These calculated values have been blurred a little, so none is exact

The interstitial Mo atom, q = +6 in hexagonal La2O3 was studied in approximate HSE06, where its migration barrier (within the (0 0 1) plane) equals 1.34 eV. The 1NN complex of an empty N lattice site with an extra H atom between lattice sites in wurtzite AlN (P63mc) was studied in approximate HSE06, where its energy gain upon v_N(-1) + H_i(-1) → v_N–H_i(-2) equals 0.27 eV. Interstitial H and a single F atom replacing O side by side in HfZrO4 (Pc) (an ordered alloy) was studied in approximate HSE06, where its binding energy (positive if they attract) (between neutral defects) equals 2.8 eV. Within approximate HSE06, interstitially diffusing As with charge -1 in YOF (rhombohedral) (remark: The lowest form's or the saddle's largest moves, in the smaller cell and then in HSE06, add up to over 0.8 Å, so HSE06's value is less sure) is found to have a kinetic barrier to long-range diffusion (in all three dimensions) of 0.73 eV. Within approximate HSE06, Ga vacancy in wurtzite GaN is found to have a thermodynamic charge transition level (0/-1) from the valence band of 1.15 eV. Within approximate r2SCAN, diffusing Si interstitials in the 0 charge state in orthorhombic YF3 is found to have a diffusion barrier (along [0 1 0]) of 0.61 eV. S on N's site next to S on N's site in BN (F-43m) was studied in approximate HSE06, where its neutral-state association energy equals 0.92 eV. Interstitial O paired with interstitial O in bixbyite In2O3 was studied in approximate HSE06, where its thermodynamic +1/0 level above the valence band equals 1.06 eV. Substitutional Sc on the Hf site adjacent to the Ta_Hf substitutional defect in ferroelectric orthorhombic HfO2 was studied in approximate HSE06, where its +1/0 thermodynamic level (from VBM) equals 0.53 eV. The Al monovacancy next to one H atom in an interstitial position in theta-Al2O3 was studied in approximate HSE06 (remark: v_Al–H_i(-4) may not be converged; v_Al(-3) may not be converged), where its binding energy (positive if they attract) (Fermi level at the conduction band's bottom) equals -1.04 eV. Sc replacing a Zr atom next to Sc in place of one Zr atom in monoclinic ZrO2 was studied in approximate HSE06, where its binding energy for E_F pinned at the conduction band's bottom equals 0.05 eV. The first-neighbour pair formed by Fe on the Ga sublattice and Al occupying one Ga site in β-Ga2O3 was studied in approximate HSE06, where its pair binding energy (Al_Ga(0) + Fe_Ga(+1) → Al_Ga–Fe_Ga(+1)) equals 0.29 eV. The first-neighbour pair formed by a single Hf atom replacing Si and As at a site normally held by Si in α-quartz SiO2 was studied in approximate HSE06, where its E_B (neutral) equals 0.79 eV. Within approximate r2SCAN, Re on Co moving with a neighbouring V_Co in CoSi2 (Fm-3m) (fluorite-type) is found to have a hopping barrier for long-range diffusion (in all three dimensions) of 2.95 eV. Pt substituting for Si next to Sn on the Si site in c-Si was studied in approximate HSE06, where its neutral-state association energy equals 0.05 eV. Al on Si's site next to Be on Si's site in 4H-SiC (P63mc) was studied in approximate HSE06, where its position of the -1/-2 level above the VBM equals 0.95 eV.